Rough figures, taken from calculations and perturbed at random.

Result for a vacancy of Hf next to interstitial Li in monoclinic HfO2 (P21/c) (remark: the atom fills the vacancy), approximate r2SCAN level, ε(-/3-) − E_v: 1.03 eV.
In approximate HSE06, the E_bind (neutral defects, energy cost of separating the pair) associated with the v_{In}–Ga_{In} pair in bixbyite In2O3 is about 0.7 eV.
For reference, the approximate r2SCAN Q (diffusion) for vacancy-mediated Nb diffusion on the Cu sublattice in Cu is about 1.34 eV.
Density functional theory with approximate HSE06 + SOC puts the barrier height for holes going from Al0.4375Ga0.5625As to AlAs0.8125P0.1875 for Al0.4375Ga0.5625As/AlAs0.8125P0.1875 on Al0.4375Ga0.5625As(001) at about 0.6 eV.
The table lists the approximate r2SCAN ε(0/2-) − E_v for the N_{Ge}–Al_{Ge} pair in Ge as about 0.31 eV.
We consider the v_{Si}–Ti_{Si} pair in 4H-CSi (P6_3mc) (remark: Ti_Si–v_Si(0) can rearrange into a lower defect; Ti_Si–v_Si can rearrange into a lower defect; v_Si can rearrange into a lower defect), for which the approximate HSE06 E_bind (neutral defects, energy cost of separating the pair) is about -0.20 eV.
This section concerns the H_{i}–H_{i} pair in cubic O3Sc2 (Ia-3), whose ε(0/2-) − E_v in approximate PBE0 is about 4.9 eV.
[approximate r2SCAN] The segregation energy at the most favorable site for Ga in Ir at 400 K is -0.84 eV.
Entry for the Si_{N}–C_{N} pair in beta-N4Si3 (P6_3/m) (remark: the host may rearrange around C_N–Si_N(+2)): approximate PBE0 metastable ε(3+/2+) − E_v = -0.03 eV.
The table lists the approximate HSE06 E_bind (Fermi level at the conduction band minimum, energy cost of separating the pair) for the Si_{Zn}–Mg_{Zn} pair in OZn as 0.14 eV.
